Neural-network predictions (not calculations)

Formula, Theory, Remark, Result
C-type Pr2O3 (110)/SrHBr (001) interface, ML-r2SCAN+rVV10 with HSE06 band edges, 4f levels left out, barrier height for holes going from Pr2O3 to SrHBr 1.0 eV
TiO2 (110) (P42/mnm)/K2PtCl4 (001) interface, ML-r2SCAN+rVV10 with HSE06 band edges, -, barrier height for holes going from TiO2 to K2PtCl4 -2.3 eV
P63cm YInO3(11-20) on Fm-3m SrF2(111), ML-r2SCAN+rVV10 with HSE06 band edges, -, barrier height for holes going from YInO3 to SrF2 3.0 eV
MgF2 (101)/SiC2N4 (111) interface, ML-r2SCAN+rVV10 with HSE06 band edges, -, barrier height for holes going from MgF2 to SiC2N4 -3.6 eV
Cmc21 Al4CO4(010) on F-43m InP(110), ML-r2SCAN+rVV10 with HSE06 band edges, -, barrier height for holes going from Al4CO4 to InP -2.3 eV
"Fm-3m BaS(100) on P42/mnm TiO2(100), fit 2", ML-r2SCAN+rVV10 with HSE06 band edges, -, barrier height for holes going from BaS to TiO2 2.5 eV
ZnAl2O4 (110)/LiO (0001) interface, ML-r2SCAN+rVV10 with HSE06 band edges, -, barrier height for holes going from ZnAl2O4 to LiO -1.7 eV
MgSb2O6 (001)/Ge2Sb2Te5 (0001) interface, ML-r2SCAN+rVV10 with HSE06 band edges, -, barrier height for holes going from MgSb2O6 to Ge2Sb2Te5 -2.4 eV
CaCN2 (01-12)/AgYTe2 (001) interface, ML-r2SCAN+rVV10 with HSE06 band edges, -, barrier height for holes going from CaCN2 to AgYTe2 -1.7 eV
Zn2SiO4 (21-31)/hexagonal GaN (11-20) interface, ML-r2SCAN+rVV10 with HSE06 band edges, -, barrier height for holes going from Zn2SiO4 to GaN -1.4 eV
BaSiF6 (10-10)/In2Si2O7 (010) interface, ML-r2SCAN+rVV10 with HSE06 band edges, -, barrier height for holes going from BaSiF6 to In2Si2O7 -2.8 eV
Fm-3m NaBr(110) on P4mm BaTiO3(100), ML-r2SCAN+rVV10 with HSE06 band edges, -, barrier height for holes going from NaBr to BaTiO3 0.8 eV
"SrY2O4 (100)/MoSe2 (0001) interface, lattice match 2", ML-r2SCAN+rVV10 with HSE06 band edges, -, barrier height for holes going from SrY2O4 to MoSe2 -0.1 eV
Zn3P2 (100)/AlAs (110) interface, ML-r2SCAN+rVV10 with HSE06 band edges, -, barrier height for holes going from Zn3P2 to AlAs 0.6 eV
OsP2 (101)/PbS (100) interface, ML-r2SCAN+rVV10 with HSE06 band edges, -, barrier height for holes going from OsP2 to PbS -0.1 eV
NaBr (110)/SnF3 (100) interface, ML-r2SCAN+rVV10 with HSE06 band edges, -, barrier height for holes going from NaBr to SnF3 0.6 eV